Estimates from a network trained on simulations for possibly hypothetical materials (not calculations):

[ML-r2SCAN+rVV10] PtCoO2 (0001)/Ba2NF (0001) interface: interface dipole potential step ΔV = 2.67 eV
[ML-r2SCAN+rVV10] KBr (100)/La2O2Te (103) interface, fit 2: interface dipole potential step ΔV = -0.80 eV
[ML-r2SCAN+rVV10] LiBr (100)/MgAs4 (100) interface: interface dipole potential step ΔV = -0.35 eV
[ML-r2SCAN+rVV10] hexagonal BN (0001)/KNdS2 (10-14) interface: interface dipole potential step ΔV = -0.21 eV
[ML-r2SCAN+rVV10] PdCoO2 (01-15)/AlN (11-20) interface: interface dipole potential step ΔV = -0.07 eV
[ML-r2SCAN+rVV10] ZrC (100)/ZnSiN2 (010) interface: interface dipole potential step ΔV = -0.85 eV
[ML-r2SCAN+rVV10] InGa3N4 (010) [wurtzite (11-20)]/rhombohedral BaTiO3 (11-20) interface: interface dipole potential step ΔV = 1.24 eV
[ML-r2SCAN+rVV10] NaCl (110)/Sb2Se3 (100) interface: interface dipole potential step ΔV = -0.06 eV
[ML-r2SCAN+rVV10] P-3m1 Zr5Te6(10-10) on C2221 Y3TaO7(110): interface dipole potential step ΔV = 1.05 eV
[ML-r2SCAN+rVV10] Ag (110)/BaZrO3 (110) interface, fit 2: interface dipole potential step ΔV = 0.61 eV
[ML-r2SCAN+rVV10] Fm-3m DyH2(111) on Aea2 Si2CN4(100): interface dipole potential step ΔV = -1.32 eV
[ML-r2SCAN+rVV10] RbPrSe2 (10-14)/KNdS2 (10-14) interface: interface dipole potential step ΔV = 0.06 eV